Crystal	Space group	Functional	Splitting of the top two valence bands [eV]
PbBrF (lead fluorobromide)	Pm	ML-r2SCAN+rVV10	0.252